According to ML-r2SCAN, intermetallic ZnWRh2 in Immm, no. 71 has an interband ε2 at 1.25 eV of 28.6. At the ML-r2SCAN level, Ga2Cu12GePd6Pt3 in P31m, no. 157 shows an interband ε2 at 1.25 eV of 26.6. According to ML-r2SCAN, intermetallic La8Co3Ru in Cm, no. 8 has an interband ε2 at 1.25 eV of 31.3. According to ML-r2SCAN+rVV10, intermetallic Al3ScGa2 in Immm, no. 71 has an interband ε2 at 1.25 eV of 44.3. At the ML-r2SCAN level, intermetallic Sr3MgIr8 in P1, no. 1 shows an interband ε2 at 1.25 eV of 45.2. According to ML-r2SCAN, intermetallic Ca3Mg5Ti10Ni6 in P2_1/c, no. 14 has an interband ε2 at 1.25 eV of 30.2. At the ML-r2SCAN level, PtRhSi6 (platinum rhodium silicide) in P6/mmm, no. 191 shows an interband ε2 at 1.25 eV of 20.6. At the ML-r2SCAN level, intermetallic Sc3Mg2Zn2 in C2/m, no. 12 shows an interband ε2 at 1.25 eV of 24.7. At the ML-r2SCAN level, intermetallic TmNiSn in Pnma, no. 62 shows an interband ε2 at 1.25 eV of 18.4. At the ML-r2SCAN level, SrRh2BAs in I4mm shows an interband ε2 at 1.25 eV of 18.6. At the ML-r2SCAN level, intermetallic Ca4CuSn14Rh2 in Immm, no. 71 shows an interband ε2 at 1.25 eV of 38.5. At the ML-r2SCAN level, intermetallic Zr10RhV5 in I422, no. 97 shows an interband ε2 at 1.25 eV of 40.0. At the ML-r2SCAN level, PrNi5Si3 (praseodymium nickel silicide) in Cmcm, no. 63 shows an interband ε2 at 1.25 eV of 29.8. According to ML-r2SCAN, Sc4LaS3 in I4/mmm has an interband ε2 at 1.25 eV of 20.2. According to ML-r2SCAN+rVV10, TaTiCTe2 in P3m1, no. 156 has an interband ε2 at 1.25 eV of 14.7. According to ML-r2SCAN, CaNiRuGe2 in I-4m2 has an interband ε2 at 1.25 eV of 21.4.